{"formula": "ordered Ga₀.₅Al₀.₅As", "sg": "R3m", "case": "Mg substitutional on Al (MgAl)", "xc": "ML-r2SCAN with HSE06 band edges", "remark": "further charges may be stable", "transition level above valence band (0/-1) [eV]": 0.03}
{"formula": "AgAsS", "sg": "Pnma", "case": "Mo substitutional on As (MoAs)", "xc": "ML-r2SCAN+rVV10 with HSE06 band edges", "remark": "further charges may be stable", "transition level above valence band (0/-1) [eV]": 0.47}
{"formula": "strontium oxide (SrO)", "sg": "Fm-3m", "case": "Li substitutional on Sr (LiSr)", "xc": "ML-DD-RSH-CAM", "remark": "further charges may be stable", "transition level above valence band (0/-1) [eV]": 1.86}
{"formula": "SrZr₄As₆O₂₄", "sg": "R-3", "case": "N substitutional on O (NO)", "xc": "ML-r2SCAN with HSE06 band edges", "remark": "further charges may be stable", "transition level above valence band (0/-1) [eV]": 2.84}
{"formula": "CuMgLaP₂", "sg": "P3m1", "case": "Ga substitutional on P (GaP)", "xc": "ML-r2SCAN+rVV10 with HSE06 band edges", "remark": "further charges may be stable", "transition level above valence band (0/-1) [eV]": 0.43}
{"formula": "ZnCaSi₂O₆", "sg": "C2/c", "case": "F substitutional on O (FO)", "xc": "ML-DD-RSH-CAM", "remark": "further charges may be stable", "transition level above valence band (0/-1) [eV]": 7.38}
{"formula": "Cd₄Cr₂Ti₃Mg₆O₂₀", "sg": "Pnma", "case": "vacant Mg site (VMg)", "xc": "ML-HSE06 hybrid DFT", "remark": "further charges may be stable", "transition level above valence band (0/-1) [eV]": 0.66}
{"formula": "Zn2TeSe", "sg": "R3m", "case": "Al on Zn's site", "xc": "ML-DD-RSH-CAM", "remark": "further charges may be stable", "transition level above valence band (0/-1) [eV]": 2.21}
{"formula": "ordered Sn₀.₁₂₅Ge₀.₈₇₅Se", "sg": "R3m", "case": "Sb substitutional on Sn (SbSn)", "xc": "ML-r2SCAN+rVV10 with HSE06 band edges", "remark": "further charges may be stable", "transition level above valence band (0/-1) [eV]": 0.54}
{"formula": "Mg₄Si₅C₅N₁₆", "sg": "P2/m", "case": "native N interstitial (Nᵢ)", "xc": "ML-HSE06 hybrid DFT", "remark": "further charges may be stable", "transition level above valence band (0/-1) [eV]": 2.13}
{"formula": "V₉Ni₄O₂₇", "sg": "P-1", "case": "Si substitutional on vanadium (Si_{V})", "xc": "ML-r2SCAN+rVV10 with HSE06 band edges", "remark": "further charges may be stable", "transition level above valence band (0/-1) [eV]": 0.73}
{"formula": "lutetium fluoride (LuF₃)", "sg": "P6₃/m", "case": "vacant F site (VF)", "xc": "ML-r2SCAN with HSE06 band edges", "remark": "further charges may be stable", "transition level above valence band (0/-1) [eV]": 8.44}
{"formula": "NbBO₄", "sg": "I4₁/a", "case": "Co substitutional on Nb (CoNb)", "xc": "ML-r2SCAN with HSE06 band edges", "remark": "further charges may be stable", "transition level above valence band (0/-1) [eV]": 1.01}
{"formula": "yttrium phosphate (YPO₄)", "sg": "I4₁/amd", "case": "N substitutional on O (NO)", "xc": "ML-r2SCAN with HSE06 band edges", "remark": "further charges may be stable", "transition level above valence band (0/-1) [eV]": 2.92}
{"formula": "silicon carbide (SiC)", "sg": "R3m", "case": "Ga substitutional on Si (GaSi)", "xc": "ML-r2SCAN with HSE06 band edges", "remark": "further charges may be stable", "transition level above valence band (0/-1) [eV]": 0.38}
{"formula": "BaSi₂TeO₈", "sg": "P2₁/c", "case": "Si on the Te site (SiTe)", "xc": "ML-DD-RSH-CAM", "remark": "further charges may be stable", "transition level above valence band (0/-1) [eV]": 3.32}
{"formula": "InGa3N4", "sg": "P-43m", "case": "S on N's site", "xc": "ML-HSE06 hybrid DFT", "remark": "further charges may be stable", "transition level above valence band (0/-1) [eV]": 2.63}
{"formula": "SnSrTeO₆", "sg": "P312", "case": "B substitutional on Sn (BSn)", "xc": "ML-DD-RSH-CAM", "remark": "further charges may be stable", "transition level above valence band (0/-1) [eV]": 3.39}
{"formula": "antimony triiodide (SbI₃)", "sg": "R-3", "case": "Cr substitutional on Sb (CrSb)", "xc": "ML-DD-RSH-CAM", "remark": "further charges may be stable", "transition level above valence band (0/-1) [eV]": 1.12}
{"formula": "BiNa₂SbS₄", "sg": "P2/m", "case": "S on the Na site (SNa)", "xc": "ML-r2SCAN with HSE06 band edges", "remark": "further charges may be stable", "transition level above valence band (0/-1) [eV]": 0.52}
{"formula": "Mg₃LaSb₃", "sg": "R-3", "case": "vacant La site (VLa)", "xc": "ML-HSE06 hybrid DFT", "remark": "further charges may be stable", "transition level above valence band (0/-1) [eV]": 0.01}
{"formula": "ZnCo₂SiTeS₃", "sg": "Cm", "case": "vacant Co site (VCo)", "xc": "ML-r2SCAN with HSE06 band edges", "remark": "further charges may be stable", "transition level above valence band (0/-1) [eV]": 0.50}
{"formula": "CaY3Cd4P3Se5", "sg": "P21", "case": "C on P's site", "xc": "ML-r2SCAN+rVV10 with HSE06 band edges", "remark": "further charges may be stable", "transition level above valence band (0/-1) [eV]": 0.13}
{"formula": "GaAl7N8", "sg": "I-43m", "case": "Mg on Ga's site", "xc": "ML-HSE06 hybrid DFT", "remark": "further charges may be stable", "transition level above valence band (0/-1) [eV]": 0.74}
{"formula": "ZnCu₂SiTe₄", "sg": "I-42m", "case": "Li substitutional on Zn (LiZn)", "xc": "ML-r2SCAN+rVV10 with HSE06 band edges", "remark": "further charges may be stable", "transition level above valence band (0/-1) [eV]": 0.03}
{"formula": "BaMo4O8(PO4)2", "sg": "I-42m", "case": "Nb on Mo's site", "xc": "ML-DD-RSH-CAM", "remark": "further charges may be stable", "transition level above valence band (0/-1) [eV]": 3.16}
{"formula": "ordered ZnTe₀.₅S₀.₅", "sg": "P-4m2", "case": "Zn on the S site (ZnS)", "xc": "ML-HSE06 hybrid DFT", "remark": "further charges may be stable", "transition level above valence band (0/-1) [eV]": 1.51}
{"formula": "GaZn₃AgS₅", "sg": "P1", "case": "Li substitutional on Zn (LiZn)", "xc": "ML-r2SCAN with HSE06 band edges", "remark": "further charges may be stable", "transition level above valence band (0/-1) [eV]": 0.27}
{"formula": "Ag3GaO3", "sg": "R-3c", "case": "Ga vacancy", "xc": "ML-r2SCAN with HSE06 band edges", "remark": "further charges may be stable", "transition level above valence band (0/-1) [eV]": 0.83}
{"formula": "chalcopyrite silver gallium telluride", "case": "Te on the Ga site (TeGa)", "xc": "ML-r2SCAN+rVV10 with HSE06 band edges", "remark": "further charges may be stable", "transition level above valence band (0/-1) [eV]": 0.63}
{"formula": "AlSr₂GeP", "sg": "P2₁/m", "case": "N substitutional on P (NP)", "xc": "ML-r2SCAN+rVV10 with HSE06 band edges", "remark": "further charges may be stable", "transition level above valence band (0/-1) [eV]": 0.86}
{"formula": "SnZn₂Se₄", "sg": "I-4", "case": "Al substitutional on Sn (AlSn)", "xc": "ML-HSE06 hybrid DFT", "remark": "further charges may be stable", "transition level above valence band (0/-1) [eV]": 0.14}